Crystal & Symmetry & Case & Method & Result \\
\hline
SnScH & No. 62 & (110) slab & ML-r2SCAN & work function 4.0 eV \\
La3SbSe2 & No. 71 & - & ML-r2SCAN & formation energy -2.0 eV/atom \\